# Output of a DFT surrogate (not simulated directly)

- bilayer Ca2CoO2Br2: ML-r²SCAN+rVV10 (remark: this method failed a lab check) interfacial work of separation 0.30 J m⁻²
- bilayer GaCl3: ML-r²SCAN+rVV10 (remark: this method failed a lab check) interfacial work of separation 0.16 J m⁻²
- double-layer MnCl2: ML-r²SCAN+rVV10 (remark: this method failed a lab check) interfacial work of separation 0.19 J m⁻²
- double-layer SnBr4O12: ML-r²SCAN+rVV10 (remark: this method failed a lab check) interfacial work of separation 0.46 J m⁻²
- double-layer SrCeBr6: ML-r²SCAN+rVV10 (remark: this method failed a lab check) interfacial work of separation 0.29 J m⁻²
- double-layer MgAl2Te4: ML-r²SCAN+rVV10 (remark: this method failed a lab check) interfacial work of separation 0.23 J m⁻²
- double-layer Bi3Se4: ML-r²SCAN+rVV10 (remark: this method failed a lab check) interfacial work of separation 0.31 J m⁻²
- bilayer Hf2PI2: ML-r²SCAN+rVV10 (remark: this method failed a lab check) interfacial work of separation 0.30 J m⁻²
- double-layer VAgP2Se6: ML-r²SCAN+rVV10 (remark: this method failed a lab check) interfacial work of separation 0.26 J m⁻²
- double-layer Zr2AsTi2: ML-r²SCAN+rVV10 (remark: this method failed a lab check) interfacial work of separation 0.40 J m⁻²
- bilayer AsSe2: ML-r²SCAN+rVV10 (remark: this method failed a lab check) interfacial work of separation 0.30 J m⁻²
- double-layer TiGeSe: ML-r²SCAN+rVV10 (remark: this method failed a lab check) interfacial work of separation 0.47 J m⁻²